Estimated by a model fitted to DFT

surrogate r2SCAN run on rutile SnO2, Br interstitial carrying total charge +1 finished: migration barrier = 0.51 eV
ML-predicted r2SCAN run on HfO2, P(i)^+3, monoclinic finished: kinetic barrier to long-range diffusion = 2.51 eV
estimated HSE06 run on monoclinic ZrO2, Li on the Zr site paired with a C interstitial (remark: shallow levels aren't counted) finished: position of the +3/+1 level above the VBM = 0.77 eV
ML-estimated HSE06 run on zinc-blende GaAs in F-43m, Fe_i-O_i pair finished: binding energy (attraction positive) for Fe_i(+1) + O_i(0) → Fe_i–O_i(+1) = 0.29 eV